non-crystalline Ge₀.₁₉As₀.₂₃Sb₀.₀₅Se₀.₁₃S₀.₄
functional: an ML model of a learned potential
density (d): 3.52 g/cm3